Estimated by a model fitted to DFT

[estimated HSE06] wurtzite GaN in P63mc, no. 186, pair made of a C dopant on a Ga site and a Lu dopant on a Ga site (remark: shallow levels aren't counted): transition level ε(+/0) measured from the VBM = 3.04 eV